Crystal & Symmetry & Case & Method & Remark & Ionization potential [eV] \\
\hline
monoclinic ordered SnTe0.5S0.5 (1 0 0) surface & P21/c & - & ML-r2SCAN+rVV10 & - & 4.59 \\
orthorhombic Er2SnO5 (1 1 0) surface & Pnnm & - & ML-r²SCAN & 4f levels left out & 6.33 \\
cubic MnSe2 (2 1 0) surface & Fd-3m & - & ML-r²SCAN & - & 5.52 \\
orthorhombic (NS)(KF4) & Pnma & (1 0 1)-oriented surface & ML-r2SCAN+rVV10 & - & 7.13 \\
monoclinic ordered GeS0.5Se0.5 (1 0 2) surface & P21/c & - & ML-r2SCAN+rVV10 & - & 5.15 \\
monoclinic Rb2GeB4O9 (1 0 0) surface & C2 & - & ML-r²SCAN & - & 5.49 \\
Li4PbGeO6 & C2 & (001) surface & ML-r²SCAN & - & 5.36 \\
Na5HfAs3 & P21/c & (001) surface & ML-r²SCAN & - & 3.19 \\
RhOF & P42/mmc & (111) surface & ML-r²SCAN & - & 5.93 \\
NaLa5Se8 & C2/m & (20-1) surface & ML-r²SCAN & - & 5.11 \\
trigonal La3Al5GeO14 (10-10) surface & P321 & - & ML-r²SCAN & - & 6.37 \\
tetragonal ThMnAsN (1 1 2) surface & P4/nmm & - & ML-r²SCAN & - & 3.67 \\
triclinic BiSe2Br4 (0 2 1) surface & P-1 & - & ML-r2SCAN+rVV10 & - & 6.77 \\
orthorhombic Ag2SiS3 (0 1 0) surface & Cmc21 & - & ML-r²SCAN & - & 5.89 \\
RbAlTe3 & P21/c & (110) surface & ML-r2SCAN+rVV10 & - & 4.40 \\
GaSbSe & Pnma & (001) surface & ML-r²SCAN & - & 5.44 \\
rhombohedral BaIn2Te2 (0001) surface & R-3m & - & ML-r2SCAN+rVV10 & - & 4.21 \\
tetragonal Zn2MoF6 (1 1 0) surface & P42/mnm & - & ML-r2SCAN+U & - & 5.61 \\
ZnInGaSeS3 & P1 & (001) surface & ML-r2SCAN+rVV10 & - & 6.19 \\
tetragonal Ca2SiO4 (0 0 1) surface & I4/mmm & - & ML-r²SCAN & - & 4.03 \\
Rb3BP2 & C2/c & (11-1) surface & ML-r²SCAN & - & 3.00 \\
LiSrCd(BF4)F4 & I-4m2 & (100) surface & ML-r²SCAN & - & 9.00 \\
Cs2Tl4O7 & P-31m & (10-10) surface & ML-r2SCAN+rVV10 & - & 4.87 \\
monoclinic Ca2HgSe3 (1 0 1) surface & C2/c & - & ML-r2SCAN+rVV10 & - & 5.11 \\
orthorhombic InGaGe2Te (1 5 0) surface & C2221 & - & ML-r2SCAN+rVV10 & - & 4.81 \\
TmCuS2 & Pnma & (101) surface & ML-r²SCAN & 4f levels left out & 5.03 \\
triclinic Bi5ThW2O13Cl5 (1 0 0) surface & P-1 & - & ML-r2SCAN+rVV10 & - & 7.50 \\
monoclinic LiCa4GaAs4 (1 0 -1) surface & P21 & - & ML-GGA-PBEsol & - & 3.47 \\
monoclinic La2YScO6 (1 0 -3) surface & P21/c & - & ML-r²SCAN & - & 5.63 \\
orthorhombic NaGaSnP2 (0 0 1) surface & Pnma & - & ML-r2SCAN+rVV10 & - & 3.37 \\
rhombohedral MgIn2Se2S2 (0001) surface & R-3m & - & ML-r2SCAN+rVV10 & - & 6.05 \\
Ba2CoF6 & P-1 & (010) surface & ML-r2SCAN+U & - & 5.75 \\